Learned estimates of DFT results for real and hypothetical materials (not first-principles results)

ML-r2SCAN run on La3O3S (R-3, #148), (11-23) surface plane finished: ionization energy = 2.33 eV
ML-r2SCAN+rVV10 run on PrBCTe (Cmce, #64), (100) surface plane (remark: 4f levels left out) finished: ionization energy = 5.49 eV
ML-r2SCAN+rVV10 run on CaAl2O4 (Pnnm, #58), (101) surface plane finished: ionization energy = 6.37 eV
ML-r2SCAN+rVV10 run on Ba3NbP3O (Pnma, #62), (001) surface plane finished: ionization energy = 3.31 eV
ML-r2SCAN+rVV10 run on Cu2WO4 (Fddd, #70), (111) surface plane finished: ionization energy = 5.35 eV
ML-r2SCAN+U run on HgO (I-4m2, #119), (001) surface plane finished: ionization energy = 5.92 eV
ML-r2SCAN+rVV10 run on Ba(IO3)2 (C2/c, #15), (010) surface plane finished: ionization energy = 6.93 eV
ML-r2SCAN run on Li2MnF4 (P4122), (101) surface finished: ionization energy = 4.68 eV